The ML-estimated shear modulus of Sr$_{0.8}$Na$_{0.2}$Fe$_{2}$As$_{2}$ is 42 GPa at ambient temperature.
The ML-estimated shear modulus of Li3GaAs2 is 38 GPa at ambient temperature.